Estimates, from a fitted model

Columns: ML-estimated specific resistance [μΩ cm]; ML-estimated compression modulus [GPa]; ML-estimated thermal conductivity [W m⁻¹ K⁻¹]; ML-estimated formation energy [eV/atom]
Ge1 Zn2 | 27.1 71 21.4 -0.04
Mo1 Pt3 | 27.3 270 29.8 -0.22
Ir1 Sc1 Si1 (space group P6_3mc) | 116 180 5.6 -1.16
O1 Rb2 Zr4 | 90 41.2 3.09 -0.81
Ca0.99Ba0.01 | 4.70 17.8 158 -0.03
Ba2 In13 Pd4 | 34.9 61 22.2 -0.51
Mo0.77Rh0.23 (space group Im-3m) | 62 273 16.8 -0.03
Gd1 Pd2 (space group I4/mmm) | 47.1 122 17.7 -0.86